Estimates, from a fitted model

For each compound: ML-estimated band gap [eV]; ML-estimated atomic volume [Å³]; ML-estimated Young's modulus [GPa]
LiGaSnTe4 [I-4] | 1.1 31.9 31.5
Na0.9In0.8Sn0.1Se2 | 2.4 25.3 39.6
Cu3NbS3.95Se0.05 | 2.6 20.4 62
HoTaSn2O6 | 2.6 14.93 109
Sb1.98Ni0.02S3 [Pnma] | 1.7 24.3 38.5
KAs0.5P0.5H4O5 | 5.9 11.37 31.4
FeGeAs2O8 | 2.8 12.30 104
Ba0.95Zn0.05PS3 | 4.2 25.6 37.8
NaYbP2S5.88O0.12 | 1.9 21.9 39.6
Mg4Te3S | 3.4 29.9 37.4
NaBiSeS | 0.8 25.2 56
Ce0.18Bi8.82S6O7.5 | 1.3 19.35 75
manganese(II) hydride (MnH2) | 3.0 7.64 112
LuV4Cu2AsO15 | 1.9 13.14 102
LaInS3 [Pnma] | 1.6 22.9 76
Pr3MoBr3S6 | 1.9 24.7 56